Estimates, from a fitted model

# ML-estimated Debye temperature [K]; ML-estimated thermal conductivity [W/mK]; ML-estimated heat of formation [eV atom⁻¹]; ML-estimated volume per atom [Å^3]
Fe₃Sb₀.₉Bi₀.₁ is 290 9 -0.02 14.38
SrNi₂Sb₂ is 230 22 -0.58 20.9
O₈SScSr₄ is 430 1.5 -3.11 14.49
Os0.95Fe0.05 is 460 78 -0.01 13.95
PrTiGe3 is 350 13 -0.74 19.48
Hf4Pd2O is 180 2.3 -1.27 16.84
HoPt₁.₃₁Zn₀.₆₉ is 220 21 -1.01 18.95
Cd4Ga20Se is 230 19 -0.08 20.2
HfSbPd is 210 5.7 -0.77 18.91
CuIr₂Te₃.₈₂S₀.₁₈ (P-3m1) is 160 4.1 -0.28 22.7
Nb₀.₇Hf₀.₃ is 190 16 -0.05 19.37
Sr2Y(CoO2)4 is 400 2.9 -2.22 12.64
Zr₃BCO is 560 21 -1.67 13.06
LuAs₅Co (P4/mmm) is 320 9 -0.51 18.43
Ti₂Ni₂P₂OF₂ is 420 2.7 -1.91 12.30
TbSnTa (Im-3m) is 220 9 -0.52 23.3